Machine-learning estimates, not calculations

Formula & Method & Remark & Work of separation W_sep [J/m²] \\
\hline
P2_13 FeSi(100)/Imma Zn2SnO4(001) [spinel (100)] junction & ML-r2SCAN+rVV10 & - & 2.63 \\
Pm-3m NbIr3(110)/R-3m SrCN2(01-12) junction & ML-r2SCAN+rVV10 & this method failed a lab check: work of separation & 1.9 \\
Pnma PdGe(101)/Fm-3m ScSe(100) junction & ML-r2SCAN+rVV10 & - & 1.53 \\
P6_3/mcm Ti5Si3(10-11)/P6_3/mmc V2GaC(0001) junction & ML-r2SCAN+rVV10 & - & 4.38 \\
I4/m Nb4N5(100)/I4/mmm Ba3In2O6(001) junction & ML-r2SCAN+rVV10 & this method failed a lab check: work of separation & 1.68 \\
P4/mmm Ca3BN3(110)/C2/c Nb2O5(100) junction & ML-r2SCAN+rVV10 & - & 1.58 \\
Pm-3m PrB6(111)/P3_121 Se(10-10) junction & ML-r2SCAN+rVV10 & this method failed a lab check: work of separation & 0.81 \\
P63/mmc Ta3AlC2(0001) on Pnma YAlO3(001) & ML-r2SCAN+rVV10 & this method failed a lab check: work of separation & 2.3 \\
F-43m TiPtSn(110)/Cmcm SnSe(010) junction & ML-r2SCAN+rVV10 & - & 1.51 \\
Zn(0001) on AlN(11−20) (wurtzite structure) & ML-r2SCAN+rVV10 & this method failed its lab check & 1.27 \\
Pmmn Ag3Sn(001)/I4/mmm WSi2(101) junction & ML-r2SCAN+rVV10 & - & 1.88 \\
Pm-3m YZn(110) on I4/mmm Nd2O2Te(103) & ML-r2SCAN+rVV10 & this method failed a lab check: work of separation & 1.26 \\
P6/mmm ZrB2(10-11)/Fm-3m VN(100) junction & ML-r2SCAN+rVV10 & - & 2.72 \\
Fm-3m Cu(100)/Cmc2_1 Bi2SiO5(110) junction & ML-r2SCAN+rVV10 & this method failed a lab check: work of separation & 1.06 \\
P4_2/mnm ZnF2(101)/P2_12_12 As2SO6(001) junction & ML-r2SCAN+rVV10 & - & 0.56 \\
Fd-3m C(110) on Fm-3m LiI(110) & ML-r2SCAN+rVV10 & - & 0.48 \\